# Machine-learning estimates for possibly hypothetical materials (not simulated directly)

Crystal & Theory & Remark & Conduction band offset of the second layer with respect to the first layer [eV] \\
\hline
junction between GaAsP (P content 81.25%) and AlGaAs (Al content 62.5%) grown on InAs(001) & ML-HSE06 + SOC & this method failed a lab check & 0.42 \\
junction between GaAsP (P content 25%) and In0.5625Al0.0625Ga0.375P grown on In0.3125Ga0.6875As(110) & ML-HSE06 + SOC & this method failed a lab check & 0.20 \\
InAs/In0.3125Al0.1875Ga0.5As0.4375Sb0.5625 on GaSb(001) & ML-HSE06 + SOC & this method failed a lab check & 0.63 \\
In0.3125Al0.6875As0.3125Sb0.6875/InP on Al0.8125Ga0.1875Sb(001) & ML-HSE06 + SOC & this method failed a lab check & -0.79 \\
In0.5625Ga0.4375As/Al0.1875Ga0.8125As0.0625Sb0.9375 on GaSb(001) & ML-HSE06 + SOC & this method failed a lab check & 0.90 \\
junction between In0.5Ga0.5As0.25P0.75 and InP grown on InP(110) & ML-HSE06 + SOC & this method failed a lab check & 0.09 \\
junction between ZnO and InAlN (In content 18.75%) grown on GaN(10−10) & ML-HSE06 + SOC & this method failed a lab check & 0.62 \\
junction between AlAsP (P content 25%) and SiGe (Ge content 68.75%) grown on GaAs(001) & ML-HSE06 + SOC & this method failed a lab check & 0.08 \\
In0.25Al0.75As/CdS0.625Se0.3125Te0.0625 on InP(001) & ML-HSE06 + SOC & this method failed a lab check & -0.92 \\
junction between Zn0.25Mg0.75S0.5625Se0.4375 and InAlP (In content 37.5%) grown on GaAs(110) & ML-HSE06 + SOC & this method failed a lab check & -0.19 \\
junction between ZnCdSe (Zn content 37.5%) and GaAsSb (Sb content 81.25%) grown on InP(001) & ML-HSE06 + SOC & this method failed a lab check & 0.53 \\
junction between GaAs and GaAsP (P content 68.75%) grown on InP(110) & ML-HSE06 + SOC & this method failed a lab check & 0.21 \\
junction between GaSb and InAsP (P content 37.5%) grown on InAs0.875P0.125(001) & ML-HSE06 + SOC & this method failed a lab check & -0.76 \\
junction between In0.25Al0.5625Ga0.1875N and AlGaN (Al content 56.25%) grown on AlN(10−10) & ML-HSE06 + SOC & this method failed a lab check & 0.82 \\
junction between AlAsP (P content 31.25%) and InAlP (In content 25%) grown on GaP(001) & ML-HSE06 + SOC & this method failed a lab check & 0.03 \\
junction between Hg0.1875Cd0.25Mg0.5625Te and CdMgTe (Cd content 18.75%) grown on MgTe(110) & ML-HSE06 + SOC & this method failed a lab check & 0.56 \\